Rough figures, taken from calculations and perturbed at random.

Here the top of the highest hop in which the guest moves for Ag-vacancy-assisted migration of Ag-site Ru in fcc metallic silver is given by approximate r2SCAN meta-GGA as about 0.85 eV.
If you need the migration barrier (along [1 0 0]) for K diffusing interstitially in polar orthorhombic hafnium dioxide (charge state +1), approximate r2SCAN meta-GGA gives 1.4 eV.
Modelling P-3m1 La2O2Se(0001) on P63mc InN(0001)A with approximate r²SCAN+rVV10 with HSE06 band edges, one finds that the conduction offset (film less substrate) is about 2.64 eV.
For the binding energy (positive if they attract) (between neutral defects) for a defect pair of a Ga atom occupying an In lattice site and a Ge atom occupying an In lattice site in bixbyite indium sesquioxide (Ia$\bar{3}$), the approximate HSE06 hybrid DFT value is about -0.26 eV.
The table lists the approximate HSE06 hybrid DFT transition level below conduction band (-1/-2) for a defect pair of a Ta atom occupying a Hf lattice site and an O self-interstitial in ordered Hf$_{0.5}$Zr$_{0.5}$O$_2$ (Pc, an ordered alloy) as 0.42 eV.
The approximate r2SCAN meta-GGA prediction for the upper bound on the migration barrier (in all three dimensions) of N-vacancy-assisted migration of N-site P in hexagonal boron nitride (charge state +1) is about 6.47 eV.
For c-BN(001) with a HfC overlayer (remark: this method failed its lab check), the hole barrier at the approximate r²SCAN with HSE06 band edges level of theory is 2.65 eV.
This section concerns Ga_Ge or Ga_Si at the Si$_{0.5}$Ge$_{0.5}$/Si(111) interface (1.95×10¹⁴ per cm²) (remark: the alloy is an ordered stand-in), whose segregation energy (from the interior of Si) in approximate r2SCAN meta-GGA is about -0.30 eV.
